# ML estimates for possibly hypothetical materials (not calculations)

When ScTi2MnNb4Se11 (space group C2/m) is calculated with ML-DFT (r2SCAN), the elastic modulus (E) is 105 GPa.
We ran ML-r²SCAN+U on Hf3VPb4O12 (space group P4/mbm) and found that its elastic modulus (E) is 166 GPa.
When Li5ReO6 (space group C2/m) is calculated with ML-DFT (r2SCAN), the elastic modulus (E) is 165 GPa.
We ran ML-DFT (r2SCAN) on Cr15FeCuTe2S12 (space group P-3m1) and found that its elastic modulus (E) is 91 GPa.
We ran ML-DFT (r2SCAN) on Ta8Si4Ni9Ir3 (space group R-3m) and found that its elastic modulus (E) is 319 GPa.
When Lu2O2S (space group P-3m1) is calculated with ML-DFT (r2SCAN), the elastic modulus (E) is 197 GPa.
When Mg3Ir7P4 (space group C2/m) is calculated with ML-DFT (r2SCAN), the elastic modulus (E) is 212 GPa.
We ran ML-DFT (r2SCAN) on ScAgAuIn (space group F-43m) and found that its elastic modulus (E) is 75 GPa.
We ran ML-DFT (r2SCAN) on La4Co3Pt (space group Pmm2) and found that its elastic modulus (E) is 43.9 GPa.
We ran ML-r²SCAN+rVV10 on LaMg4Sc3Ag4N8 (space group P1) and found that its elastic modulus (E) is 134 GPa.
We ran ML-DFT (r2SCAN) on ZnGa2ZrN4 (space group Pc) and found that its elastic modulus (E) is 190 GPa.
When Sc2Pd3ZnGa4 (space group P-4m2) is calculated with ML-DFT (r2SCAN), the elastic modulus (E) is 59 GPa.
When Mn3Al4Ge2 (space group C2) is calculated with ML-DFT (r2SCAN), the elastic modulus (E) is 149 GPa.
We ran ML-DFT (r2SCAN) on KAgSeF6 (space group Pbcn) and found that its elastic modulus (E) is 22.9 GPa.
We ran ML-DFT (r2SCAN) on Sc3Sb2S (space group P63/mmc) and found that its elastic modulus (E) is 119 GPa.
We ran ML-DFT (r2SCAN) on Sc4MgCoIr2 (space group C2) and found that its elastic modulus (E) is 127 GPa.
We ran ML-r²SCAN+U on K2Ni2W3O12 (space group P213) and found that its elastic modulus (E) is 76 GPa.
We ran ML-r²SCAN+rVV10 on Sn3AsSe2 (space group I4/mmm) and found that its elastic modulus (E) is 70 GPa.
When HfPd5Sn (space group P4/mmm) is calculated with ML-DFT (r2SCAN), the elastic modulus (E) is 156 GPa.
When Mn2NiPd8 (space group C2/m) is calculated with ML-DFT (r2SCAN), the elastic modulus (E) is 152 GPa.
When KSrTaMoO6 (space group P-43m) is calculated with ML-DFT (r2SCAN), the elastic modulus (E) is 282 GPa.
We ran ML-r²SCAN+rVV10 on Y3P2Se (space group P-3m1) and found that its elastic modulus (E) is 152 GPa.
When Hf2BiN (space group P63/mmc) is calculated with ML-DFT (r2SCAN), the elastic modulus (E) is 161 GPa.
We ran ML-DFT (r2SCAN) on HfC (space group Fm-3m) and found that its elastic modulus (E) is 472 GPa.